Estimates from a network trained on simulations for possibly hypothetical materials (not first-principles results)

[ML-r2SCAN] orthorhombic LaAu₅Ga₂ [Immm]: atomic volume = 20 Å³/atom
[ML-r2SCAN+rVV10] tetragonal LiAs₄RuCl₁₀F₁₆ [P-42₁m]: E(VB) − E(VB−1) = 0.03 eV
[ML-r2SCAN] tetragonal TiOsRhSb [I-4m2]: interband imaginary permittivity ε″ at 1.5 eV = 22
[ML-r2SCAN] orthorhombic CaAgScSe₂S [Cmcm]: highest LO phonon frequency at Γ = 306 cm^-1